Surrogate-model predictions

ML-predicted r²SCAN+rVV10 gives MgPd (110)/TiTc (111) a work of interfacial separation of 2.94 J/m2.